Surrogate-model predictions

[ML-estimated r2SCAN+rVV10] Cr(110) on Nb2C(01−11) (anti-CdI2 structure) (remark: this method has passed no lab check, and failed one on pairs that react): W_sep = 4.08 J m-2
[ML-estimated r2SCAN+rVV10] ZnSnP2 (100) [I-42d] on a ZnS (110) [F-43m] substrate: W_sep = 0.46 J m-2
[ML-estimated r2SCAN+rVV10] Sr3V2O8 (0001) [R-3m] on a SnO2 (101) [P42/mnm] substrate: W_sep = 1.15 J m-2
[ML-estimated r2SCAN+rVV10] AlB2 (0001) [P6/mmm] on an Ag2F (01-11) [P-3m1] substrate: W_sep = 2.31 J m-2
[ML-estimated r2SCAN+rVV10] Zr-terminated ZrB2 (0001)/Ag (001) interface (remark: this method has passed no lab check, and failed one on pairs that react): W_sep = 3.29 J m-2
[ML-estimated r2SCAN+rVV10] TiSi (110) [Pnma] on an InP (110) [F-43m] substrate (remark: this method failed a lab check: work of separation): W_sep = 1.53 J m-2
[ML-estimated r2SCAN+rVV10] Nb2C (100) [Pnma] on a Ru2B3 (10-10) [P63/mmc] substrate: W_sep = 3.98 J m-2
[ML-estimated r2SCAN+rVV10] YRh2 (111) [Fd-3m] on a Ti3AlC2 (0001) [P63/mmc] substrate: W_sep = 3.81 J m-2
[ML-estimated r2SCAN+rVV10] Ta (110) [Im-3m] on a ZrTe (11-20) [P-6m2] substrate: W_sep = 2.63 J m-2
[ML-estimated r2SCAN+rVV10] Ir (110) [Fm-3m] on a Ga2O3 (01-12) [R-3c] substrate (remark: this method failed a lab check: work of separation): W_sep = 2.32 J m-2
[ML-estimated r2SCAN+rVV10] P63/mmc Ta2AlC(0001) on Fd-3m Si(100) (remark: this method failed a lab check: work of separation): W_sep = 3.97 J m-2
[ML-estimated r2SCAN+rVV10] P63/mcm Zr5Si3(10-10) on Pmc21 AlGaN2(100) [wurtzite (11-20)] (remark: this method failed a lab check: work of separation): W_sep = 3.02 J m-2
[ML-estimated r2SCAN+rVV10] Cmcm VB(010) on P4/nmm PrOI(001) (remark: this method failed a lab check: work of separation): W_sep = 0.72 J m-2
[ML-estimated r2SCAN+rVV10] LaGaO3 (110) [Pnma] on a Cs2O (0001) [R-3m] substrate: W_sep = 0.61 J m-2
[ML-estimated r2SCAN+rVV10] NbTe2 (10-1) [C2/m] on a SiO2 (001) [P41212] substrate (remark: this method failed a lab check: work of separation): W_sep = 1.04 J m-2
[ML-estimated r2SCAN+rVV10] NaScO2 (10-14) [R-3m] on a ZrO2 (111) [Fm-3m] substrate: W_sep = 1.08 J m-2